# Approximate values from a learned model for materials that may not exist

ML-HSE run on K₂RbPrSnGeS₆ (P2₁2₁2₁, no. 19) (remark: 4f levels left out) finished: estimated band-gap energy = 2.98 eV
ML-HSE run on Na₄FeCr₃O₈ (P6₃22, no. 182) finished: estimated band-gap energy = 3.34 eV
ML-HSE run on K6Sr3Pa2CdO12 (P-1) finished: estimated band-gap energy = 4.69 eV
ML-G0W0 with spin-orbit coupling run on Cu₃VS₄ (P4̄3m, no. 215) finished: estimated band-gap energy = 1.92 eV
ML-HSE run on Ba8NSe3S3 (R-3m) finished: estimated band-gap energy = 0.00 eV
ML-HSE run on Sr6Co3SnRu2O18 (P21/m) finished: estimated band-gap energy = 0.74 eV
ML-HSE run on Pt(SO4)2 (P21/c) finished: estimated band-gap energy = 3.29 eV
ML-HSE run on Li₂La₂Te₃Se (P3m1, no. 156) finished: estimated band-gap energy = 2.06 eV
ML-HSE run on BaNi₃CoO₈ (R3̄m, no. 166) finished: estimated band-gap energy = 1.67 eV
ML-GW (G0W0 from r²SCAN) run on Mg₃Y₃N₅ (P1, no. 1) finished: estimated band-gap energy = 2.27 eV
ML-HSE run on Sc₃TaO₆ (Ia3̄, no. 206) finished: estimated band-gap energy = 1.02 eV
ML-HSE run on HfZrRu (P3m1, no. 156) finished: estimated band-gap energy = 0.00 eV
ML-HSE run on Cs₂TaSBr₅ (I4mm, no. 107) finished: estimated band-gap energy = 2.77 eV
ML-HSE run on Cs₃K₃CaBr₈ (R3̄m, no. 166) finished: estimated band-gap energy = 5.54 eV
ML-HSE run on SrSc2O4 (P63) finished: estimated band-gap energy = 5.30 eV
ML-HSE06+D3 run on O2H8TeW6S20Br8Cl6 (P-1) finished: estimated band-gap energy = 2.45 eV